Surrogate-model predictions

{"compound": "BaGeO3(001) on a PtF4(010) substrate", "method": "surrogate r2SCAN+rVV10", "separation work [J m⁻²]": 1.26}
{"compound": "Pbcn Mo2C(101) on Pm-3m SmRh(100)", "method": "surrogate r2SCAN+rVV10", "separation work [J m⁻²]": 4.4}
{"compound": "Pt3Si(110) on a Zr(0001) substrate", "method": "surrogate r2SCAN+rVV10", "separation work [J m⁻²]": 5.15}
{"compound": "InGaSb2(112) [zincblende (110)] on a TlI(001) substrate", "method": "surrogate r2SCAN+rVV10", "separation work [J m⁻²]": 0.46}
{"compound": "Ag(100) on an AlP(100) substrate", "method": "surrogate r2SCAN+rVV10", "remark": "this method failed a lab check: work of separation", "separation work [J m⁻²]": 1.34}
{"compound": "TaC(100) on a WSi2(110) substrate", "method": "surrogate r2SCAN+rVV10", "separation work [J m⁻²]": 2.7}
{"compound": "RbLaO2(0001) on a NiF2(110) substrate", "method": "surrogate r2SCAN+rVV10", "separation work [J m⁻²]": 0.32}
{"compound": "NiF2(110) on a Ge(100) substrate", "method": "surrogate r2SCAN+rVV10", "separation work [J m⁻²]": 0.79}
{"compound": "PbTe(110) on an Ag3PS4(100) substrate", "method": "surrogate r2SCAN+rVV10", "separation work [J m⁻²]": 0.6}
{"compound": "Pd(111)/anti-rutile-structured Ti2N(111) stack", "method": "surrogate r2SCAN+rVV10", "remark": "this method has passed no lab check, and failed one on pairs that react", "ideal work of separation (W_sep) [J m⁻²]": 4}
{"compound": "NdCd(110) on a ThSe(100) substrate", "method": "surrogate r2SCAN+rVV10", "separation work [J m⁻²]": 1.32}
{"compound": "Pt(111)/Sn-terminated 211 MAX-structured Zr2SnC(0001) stack", "method": "surrogate r2SCAN+rVV10", "remark": "this method has passed no lab check, and failed one on pairs that react", "ideal work of separation (W_sep) [J m⁻²]": 3.71}
{"compound": "Pm-3m LuPd(100) on Fm-3m ScSe(100)", "method": "surrogate r2SCAN+rVV10", "separation work [J m⁻²]": 1.46}
{"compound": "Co2B(101) on a Ta(111) substrate", "method": "surrogate r2SCAN+rVV10", "separation work [J m⁻²]": 4.87}
{"compound": "Mo2N(101) on a Cu3Ge(100) substrate", "method": "surrogate r2SCAN+rVV10", "separation work [J m⁻²]": 3.86}
{"compound": "TiSi(001) on an AlN(0001)A substrate", "method": "surrogate r2SCAN+rVV10", "remark": "this method failed a lab check: work of separation", "separation work [J m⁻²]": 2.71}